Values estimated by a neural network for possibly hypothetical materials (not first-principles results)

formula; symmetry; functional; shear modulus [GPa]
NaPt3O6; Pcca, orthorhombic; ML-r²SCAN+U; 69
CdBe2O3; Cmc2_1, orthorhombic; ML-r²SCAN+rVV10; 85
Ca2CoZn5; Pmn21; ML-r²SCAN; 23.6
Y6Mg4Be3Co6Ni; P6_3/mmc, hexagonal; ML-r²SCAN; 32.9